Machine-learning estimates, not calculations

Ag₂BaGeS₄ (001)/InOF (011) interface / ML-predicted r2SCAN+rVV10 / work of separation (WoS): 0.92 J m-2
DyH₂ (110)/V (110) interface / ML-predicted r2SCAN+rVV10 / work of separation (WoS): 2.45 J m-2
Pb(001) on Hf-ended HfB2(0001) (aluminium diboride structure) / ML-predicted r2SCAN+rVV10 (remark: this method has passed no lab check, and failed one on pairs that react) / interfacial cleavage energy: 2.49 J m-2
Pm-3m HoMg(100) on P21/m ZrS3(001) / ML-predicted r2SCAN+rVV10 (remark: this method failed a lab check: work of separation) / work of separation (WoS): 3.13 J m-2